formula; symmetry; system; functional; diffusion barrier [eV]
Li3TaO4; I-43m; Li migration by the vacancy mechanism, charge: 1, path: the easiest; ML-r²SCAN on a learned potential's paths; 0.5